crystal & symmetry & case & theory & remark & result \\
\hline
K₂CdSnS₄ & Pmn2₁ & K_Sn, in the growth limit that most favours this defect & ML-r2SCAN with HSE06 band edges & further charges may be stable & formation energy with Fermi level in mid gap 2.58 eV \\
Ca₆Sb₂AsN & P2₁/c & Er_Ca, in the growth limit that most favours this defect & ML-r2SCAN+rVV10 with HSE06 band edges & further charges may be stable & formation energy with Fermi level in mid gap 0.45 eV \\
Ca₃NiO₄ & Cmmm & Niᵢ, in the growth limit that most favours this defect & ML-r2SCAN with HSE06 band edges & further charges may be stable & formation energy with Fermi level in mid gap 3.23 eV \\
Ag₂HgPbS₄ & I4̄2m & La_Hg, in the growth limit that most favours this defect & ML-r2SCAN with HSE06 band edges & further charges may be stable & formation energy with Fermi level in mid gap 1.00 eV \\
BeAs & Pbca & Ge_As, in the growth limit that most favours this defect & ML-r2SCAN with HSE06 band edges & further charges may be stable & formation energy with Fermi level in mid gap 0.72 eV \\
Al₂O₂Te & C2/c & v_O, in the growth limit that most favours this defect & ML-r2SCAN+rVV10 with HSE06 band edges & further charges may be stable & formation energy with Fermi level in mid gap 1.37 eV \\
HfSe2 & P42/nmc & Se vacancy, in the growth that favours it most & ML-r2SCAN+rVV10 with HSE06 band edges & further charges may be stable & formation energy with Fermi level in mid gap 1.30 eV \\
Cu2ZnSnSe2S2 & C2 & S on Se's site, in the growth that favours it most & ML-r2SCAN with HSE06 band edges & further charges may be stable & formation energy with Fermi level in mid gap 0.01 eV \\
Ga2Si2O7 & P21/c & Tc on Ga's site, in the growth that favours it most & ML-r2SCAN with HSE06 band edges & further charges may be stable & formation energy with Fermi level in mid gap 0.82 eV \\
Cu2HgSiTe2S2 & C2 & interstitial H & an ML model of the study of a defect (r2SCAN, against HSE06's band edges) & further charges may be stable & defect's formation energy in mid-gap, under the growth that favours it 1.53 eV \\
ordered Mg₀.₅Zn₀.₅S & Pmn2₁ & Mg_Zn, in the growth limit that most favours this defect & ML-r2SCAN+rVV10 with HSE06 band edges & further charges may be stable & formation energy with Fermi level in mid gap -0.03 eV \\
BiTlFeSe₃ & P2₁2₁2₁ & v_Se, in the growth limit that most favours this defect & ML-r2SCAN with HSE06 band edges & further charges may be stable & formation energy with Fermi level in mid gap 1.38 eV \\
Ba₃SiS₅ & Pnma & K_Ba & an ML model of the study of a defect (r2SCAN+rVV10, against HSE06's band edges) & further charges may be stable & defect's formation energy in mid-gap, under the growth that favours it -0.76 eV \\
CdTe & F-43m & In on Cd's site, in the growth that favours it most & ML-r2SCAN+rVV10 with HSE06 band edges & further charges may be stable & formation energy with Fermi level in mid gap -0.05 eV \\
KAg₃S₂ & C2/m & Feᵢ & an ML model of the study of a defect (r2SCAN, against HSE06's band edges) & further charges may be stable & defect's formation energy in mid-gap, under the growth that favours it 1.79 eV \\
RbZn₂(HPO₄)(PO₄) & P1̄ & vanadium replacing Zn, in the growth limit that most favours this defect & ML-r2SCAN with HSE06 band edges & further charges may be stable & formation energy with Fermi level in mid gap 1.14 eV \\